Estimates for ideal, clean interfaces

P-6m2 TaN(10-11) on R-3 CaSnO3(01-12)
functional: estimated r²SCAN+rVV10
remark: this method failed a lab check: work of separation
W_sep: 3.2 J m⁻²

hexagonal Mg(0001) on cubic Co2MnGa(110)
functional: estimated r²SCAN+rVV10
W_sep: 2.5 J m⁻²

hexagonal Tc(0001) on cubic SrMg(100)
functional: estimated r²SCAN+rVV10
W_sep: 2.4 J m⁻²

cubic ThP(100) on orthorhombic YGe(010)
functional: estimated r²SCAN+rVV10
W_sep: 2.2 J m⁻²

LiCl(001) covered by W(110)
functional: estimated r²SCAN+rVV10
remark: this method failed a lab check: a work of adhesion's change between two substrates
W_sep: 0.4 J m⁻²

cubic PrCd(111) on trigonal MgO2H2(0001)
functional: estimated r²SCAN+rVV10
remark: this method failed a lab check: work of separation
W_sep: 0.9 J m⁻²

cubic Ag(110) on cubic VRh3(100)
functional: estimated r²SCAN+rVV10
W_sep: 3 J m⁻²

cubic Li(110) on rhombohedral CaCN2(11-20)
functional: estimated r²SCAN+rVV10
remark: this method failed a lab check: work of separation
W_sep: 0.8 J m⁻²

C2/m TiO(20-1) on I4/mmm MoSi2(001)
functional: estimated r²SCAN+rVV10
W_sep: 2.6 J m⁻²

Fm-3m VN(100) on Pm-3m FeCo(110)
functional: estimated r²SCAN+rVV10
W_sep: 3.1 J m⁻²

tetragonal TaRu(111) on cubic GaP(100)
functional: estimated r²SCAN+rVV10
remark: this method failed a lab check: work of separation
W_sep: 3.6 J m⁻²

cubic Nb(100) on cubic Ni(100)
functional: estimated r²SCAN+rVV10
W_sep: 4.4 J m⁻²

orthorhombic Ni3B(001) on orthorhombic Nb5B6(010)
functional: estimated r²SCAN+rVV10
W_sep: 5.4 J m⁻²

tetragonal CoGa3(111) on hexagonal WSe2(0001)
functional: estimated r²SCAN+rVV10
remark: this method failed a lab check: work of separation
W_sep: 0.6 J m⁻²

orthorhombic NiSb2(010) on trigonal Ag2BaS2(0001)
functional: estimated r²SCAN+rVV10
remark: this method failed a lab check: work of separation
W_sep: 0.7 J m⁻²